Estimates for ideal, clean interfaces

CuAu(101) deposited on Nb<sub>2</sub>O<sub>5</sub>(100) (B-type pentoxide structure) by ML-predicted r2SCAN+rVV10 (remark: this method failed a lab check: a work of adhesion's change between two substrates) → interface separation energy 0.9 J/m^2
TaRu(110) grown on Mg<sub>4</sub>Ta<sub>2</sub>O<sub>9</sub>(0001) by ML-predicted r2SCAN+rVV10 (remark: this method failed a lab check: work of separation) → work of separation per unit area 1.4 J/m^2
MgAu(110) grown on Ba<sub>2</sub>ZnAs<sub>2</sub>(010) by ML-predicted r2SCAN+rVV10 (remark: this method failed a lab check: work of separation) → work of separation per unit area 0.8 J/m^2
Hf<sub>3</sub>AlN(010) grown on SiGe(110) by ML-predicted r2SCAN+rVV10 (remark: this method failed a lab check: work of separation) → work of separation per unit area 3.7 J/m^2
Hf<sub>3</sub>AlN(010) grown on FeRh(100) by ML-predicted r2SCAN+rVV10 → work of separation per unit area 4.2 J/m^2
AgInSe<sub>2</sub>(110) grown on rhombohedral GeTe(11-20) by ML-predicted r2SCAN+rVV10 → work of separation per unit area 0.6 J/m^2
PtIn<sub>2</sub>(111) grown on Si(110) by ML-predicted r2SCAN+rVV10 (remark: this method failed a lab check: work of separation) → work of separation per unit area 1.8 J/m^2
VTc(100) grown on MgO(100) by ML-predicted r2SCAN+rVV10 (remark: this method failed a lab check: work of separation) → work of separation per unit area 2.8 J/m^2
I41md NbAs(001) on R-3m Ti5Al2C3(0001) by ML-predicted r2SCAN+rVV10 → work of separation per unit area 4.1 J/m^2
I4/mcm W5Si3(100) on Pm-3n Mo3Ga(100) by ML-predicted r2SCAN+rVV10 → work of separation per unit area 4.1 J/m^2
V<sub>3</sub>Ge(100) grown on Pt<sub>5</sub>Se<sub>4</sub>(001) by ML-predicted r2SCAN+rVV10 → work of separation per unit area 2.9 J/m^2
TiC(100) grown on CsHgF<sub>3</sub>(100) by ML-predicted r2SCAN+rVV10 (remark: this method failed a lab check: work of separation) → work of separation per unit area 1.3 J/m^2
Pd<sub>3</sub>Sn(110) grown on PrOI(001) by ML-predicted r2SCAN+rVV10 (remark: this method failed a lab check: work of separation) → work of separation per unit area 0.6 J/m^2
VNi<sub>3</sub>(101) grown on In(101) by ML-predicted r2SCAN+rVV10 → work of separation per unit area 3.4 J/m^2
R-3 BaSnF6(11-20) on Pnma Sr3SiO(100) by ML-predicted r2SCAN+rVV10 → work of separation per unit area 0.9 J/m^2
Pm-3m PaIr3(100) on Pnnm CrB4(101) by ML-predicted r2SCAN+rVV10 → work of separation per unit area 4.2 J/m^2
Hf<sub>2</sub>Si(001) grown on RuSi(100) by ML-predicted r2SCAN+rVV10 (remark: this method failed a lab check: work of separation) → work of separation per unit area 5 J/m^2
Fm-3m Ac(111) on P42/mnm V8N(100) by ML-predicted r2SCAN+rVV10 → work of separation per unit area 2.7 J/m^2
PtAl(100) grown on YB<sub>12</sub>(100) by ML-predicted r2SCAN+rVV10 → work of separation per unit area 2.5 J/m^2
Ag<sub>3</sub>PO<sub>4</sub>(100) grown on cubic CuI(100) by ML-predicted r2SCAN+rVV10 → work of separation per unit area 0.7 J/m^2
ZrB<sub>2</sub>(10-11) grown on ZrC(100) by ML-predicted r2SCAN+rVV10 → work of separation per unit area 2.7 J/m^2
Co<sub>2</sub>FeAl(110) grown on Sc<sub>2</sub>Se<sub>3</sub>(001) by ML-predicted r2SCAN+rVV10 (remark: this method failed a lab check: work of separation) → work of separation per unit area 1.4 J/m^2
BaSe(100) grown on SrHBr(001) by ML-predicted r2SCAN+rVV10 → work of separation per unit area 0.2 J/m^2
Pt(111) grown on V<sub>3</sub>Ge(110) by ML-predicted r2SCAN+rVV10 → work of separation per unit area 6 J/m^2
Ru(0001) deposited on Mo<sub>2</sub>N(100) (anti-anatase structure) by ML-predicted r2SCAN+rVV10 (remark: this method has passed no lab check, and failed one on pairs that react) → interface separation energy 4.3 J/m^2
Sm<sub>2</sub>O<sub>2</sub>S(01-11) grown on LaN(100) by ML-predicted r2SCAN+rVV10 → work of separation per unit area 1 J/m^2
RhTe(10-10) grown on Sc<sub>2</sub>Te<sub>3</sub>(001) by ML-predicted r2SCAN+rVV10 (remark: this method failed a lab check: work of separation) → work of separation per unit area 1.1 J/m^2
P-3m1 Ta2C(10-10) on I41/a HfGeO4(001) by ML-predicted r2SCAN+rVV10 (remark: this method failed a lab check: work of separation) → work of separation per unit area 3.1 J/m^2
HfB<sub>2</sub>(10-11) grown on CuAl(11-2) by ML-predicted r2SCAN+rVV10 → work of separation per unit area 3.2 J/m^2
Al(110) grown on La<sub>10</sub>Si<sub>8</sub>O<sub>3</sub>(10-10) by ML-predicted r2SCAN+rVV10 → work of separation per unit area 1.7 J/m^2
Re(0001) grown on Ba<sub>3</sub>SnO(110) by ML-predicted r2SCAN+rVV10 → work of separation per unit area 1.3 J/m^2
Rh(100) grown on Ni<sub>3</sub>P(110) by ML-predicted r2SCAN+rVV10 → work of separation per unit area 3.7 J/m^2